Machine-learning estimates, not calculations

surrogate r²SCAN+rVV10 predicts that a cubic Nb3Al2C(100)/cubic Cr3Si(100) stack has a work of separation (WoS) of 4.52 J/m^2.
surrogate r²SCAN+rVV10 predicts that an orthorhombic Hf3AlN(010)/hexagonal V2AlC(10-10) stack has a work of separation (WoS) of 2.87 J/m^2.
surrogate r²SCAN+rVV10 predicts that a cubic Yb(110)/tetragonal NbAs(001) stack has a work of separation (WoS) of 2.48 J/m^2.
surrogate r²SCAN+rVV10 predicts that a cubic ZnTe(100)/cubic ScPdSb(100) stack has a work of separation (WoS) of 1.25 J/m^2.